Surrogate-model predictions

Within ML-estimated DFT-r2SCAN, Ta$_\text{i}$ diffusion in cuprite Cu$_{2}$O (5+ charge state) is found to have a migration barrier of 1.23 eV.
A complex of a substitutional Li impurity at the Ga site and Mn at an interstitial site in monoclinic Ga$_{2}$O$_{3}$ was studied in estimated DFT-HSE06, where its binding energy E$_{b}$ (positive means attraction) for Fermi level in the middle of the gap equals 2.86 eV.
Within surrogate DFT-HSE06, Ga on Zr's site next to In on Zr's site in monoclinic ZrO2 (P21/c) is found to have a binding energy E$_{b}$ (positive means attraction) for neutral defects of 1.36 eV.
Within ML-predicted DFT-HSE06, a complex of a substitutional Ge impurity at the La site and Fe at an interstitial site in hexagonal La$_{2}$O$_{3}$ is found to have a binding energy E$_{b}$ (positive means attraction) for neutral defects of 1.88 eV.
A complex of an O vacancy defect and Cr at an interstitial site in corundum (Al$_{2}$O$_{3}$) was studied in ML-DFT-HSE06 (remark: shallow levels aren't counted), where its (2+/3+) charge transition level above the VBM equals 2.36 eV.
Within estimated DFT-HSE06, a complex of a substitutional Si impurity at the Ga site and a N vacancy defect in wurtzite GaN (P6$_{3}$mc) (remark: shallow levels aren't counted) is found to have a (2+/4+) charge transition level above the VBM of 0.1 eV.
Within ML-estimated DFT-HSE06, a complex of a substitutional Be impurity at the Al site and a substitutional S impurity at the As site in zinc-blende AlAs is found to have a binding energy E$_{b}$ (positive means attraction) for neutral defects of 2.72 eV.
Interstitial H next to interstitial Mn in 4H-SiC (P63mc) was studied in ML-estimated DFT-HSE06, where its binding energy E$_{b}$ (positive means attraction) for Fermi level at the conduction band minimum equals 0.74 eV.
A complex of a substitutional Al impurity at the Ge site and a substitutional Sc impurity at the Ge site in tetragonal GeO$_{2}$ was studied in ML-predicted DFT-HSE06, where its binding energy E$_{b}$ (positive means attraction) for neutral defects equals 0.75 eV.
Within estimated DFT-HSE06, a complex of a substitutional Al impurity at the W site and a substitutional O impurity at the Se site in 2H-WSe$_{2}$ (P6$_{3}$/mmc) is found to have a binding energy E$_{b}$ (positive means attraction) for neutral defects of 0.44 eV.
Within ML-estimated DFT-HSE06, a complex of Ge on a lattice site and Pt on a lattice site in diamond cubic Si is found to have a binding energy E$_{b}$ (positive means attraction) for neutral defects of 0.1 eV.
Within surrogate DFT-HSE06, a complex of a substitutional Cl impurity at the O site and a substitutional Si impurity at the Sn site in cassiterite (SnO$_{2}$) (remark: shallow levels aren't counted) is found to have a (2+/3+) charge transition level above the VBM of 0.14 eV.
C on Si's site next to P on N's site in beta-Si3N4 (P63/m) was studied in ML-estimated DFT-HSE06, where its binding energy E$_{b}$ (positive means attraction) for (C$_\text{Si}$–P$_\text{N}$)$^{•••}$ from C$_\text{Si}^{•}$ + P$_\text{N}^{••}$ equals 2.9 eV.
A complex of a substitutional N impurity at the F site and a substitutional Ta impurity at the Ca site in CaF$_{2}$ (Fm-3m) was studied in estimated DFT-HSE06 (remark: shallow levels aren't counted), where its (3-/2-) charge transition level below the CBM equals 0.1 eV.
A complex of a substitutional Ge impurity at the Ga site and a substitutional Na impurity at the Ga site in zinc-blende GaAs (F-43m) was studied in estimated DFT-HSE06, where its binding energy E$_{b}$ (positive means attraction) for (Ge$_\text{Ga}$–Na$_\text{Ga}$)′ from Ge$_\text{Ga}^{•}$ + Na$_\text{Ga}$′′ equals 0.62 eV.
Within estimated DFT-r2SCAN, Te$_\text{i}$ diffusion in zinc-blende ZnS (2+ charge state) is found to have a migration barrier of 0.88 eV.
Within ML-predicted DFT-HSE06, a complex of a substitutional La impurity at the Hf site and a Hf vacancy defect in monoclinic HfO$_{2}$ (remark: shallow levels aren't counted) is found to have a (3-/-) charge transition level above the VBM of 2.14 eV.
Within ML-DFT-HSE06, a complex of Sn on a lattice site and Mn at an interstitial site in cubic diamond (C) is found to have a binding energy E$_{b}$ (positive means attraction) for (Sn$_\text{C}$–Mn$_\text{i}$)$^{••}$ from Sn$_\text{C}^{×}$ + Mn$_\text{i}^{••}$ of 0.63 eV.
Within estimated DFT-HSE06, Ba on Si's site next to Nb on Si's site in α-quartz SiO2 (P3221) (remark: shallow levels aren't counted) is found to have a (2-/-) charge transition level above the VBM of 6.3 eV.
A complex of a substitutional Cd impurity at the In site and Ni at an interstitial site in zinc-blende InP (F-43m) was studied in estimated DFT-HSE06, where its binding energy E$_{b}$ (positive means attraction) for Fermi level at the conduction band minimum equals 0.19 eV.
Cd on Al's site next to Si on Al's site in wurtzite AlN (P63mc) was studied in surrogate DFT-HSE06, where its binding energy E$_{b}$ (positive means attraction) for neutral defects equals 5.37 eV.
A complex of a substitutional Al impurity at the Ti site and a substitutional Si impurity at the Ti site in anatase TiO$_{2}$ was studied in estimated DFT-HSE06, where its binding energy E$_{b}$ (positive means attraction) for neutral defects equals 0.31 eV.
Within ML-DFT-HSE06, a complex of a substitutional Cu impurity at the W site and Cu at an interstitial site in 2H-WS$_{2}$ is found to have a binding energy E$_{b}$ (positive means attraction) for neutral defects of 1.98 eV.
Within estimated DFT-r2SCAN, Co migration by the interstitial mechanism in CdTe (F-43m) (zinc-blende, charge +1) is found to have a migration barrier of 0.48 eV.
Within ML-predicted DFT-HSE06, a complex of a substitutional I impurity at the O site and a substitutional S impurity at the O site in rhombohedral LaAlO$_{3}$ (remark: shallow levels aren't counted) is found to have a (3+/5+) charge transition level above the VBM of 0.96 eV.
A complex of a substitutional Al impurity at the Zn site and a substitutional Mn impurity at the Zn site in InGaZnO$_{4}$ (P2/m) (ordered alloy structure) was studied in ML-predicted DFT-HSE06, where its binding energy E$_{b}$ (positive means attraction) for (Al$_\text{Zn}$–Mn$_\text{Zn}$)$^{•••}$ from Al$_\text{Zn}^{•}$ + Mn$_\text{Zn}^{••}$ equals -0.6 eV.
A complex of a substitutional Y impurity at the Hf site and an O self-interstitial in ordered Hf$_{0.5}$Zr$_{0.5}$O$_{2}$ (Pc) (ordered alloy structure) was studied in ML-predicted DFT-HSE06, where its binding energy E$_{b}$ (positive means attraction) for neutral defects equals 0.72 eV.
Lu$_\text{i}$ diffusion in garnet Y$_{3}$Al$_{5}$O$_{12}$ (3+ charge state) was studied in ML-estimated DFT-r2SCAN, where its migration barrier equals 1.43 eV.
Within ML-predicted DFT-HSE06, a complex of a substitutional Zr impurity at the In site and Na at an interstitial site in bixbyite In$_{2}$O$_{3}$ is found to have a binding energy E$_{b}$ (positive means attraction) for Fermi level at the host's own trapped hole's level of -0.33 eV.
A complex of a substitutional Zn impurity at the Si site and F at an interstitial site in hafnon (HfSiO$_{4}$) was studied in ML-predicted DFT-HSE06, where its binding energy E$_{b}$ (positive means attraction) for (Zn$_\text{Si}$–F$_\text{i}$)$^{•}$ from Zn$_\text{Si}^{×}$ + F$_\text{i}^{•}$ equals 1.11 eV.
A complex of Hf on a lattice site and Te on a lattice site in diamond-cubic Ge was studied in ML-predicted DFT-HSE06 (remark: shallow levels aren't counted), where its (0/2+) charge transition level above the VBM equals 0.74 eV.
A complex of a substitutional S impurity at the O site and N at an interstitial site in alpha-SnO was studied in estimated DFT-HSE06, where its binding energy E$_{b}$ (positive means attraction) for neutral defects equals 0.09 eV.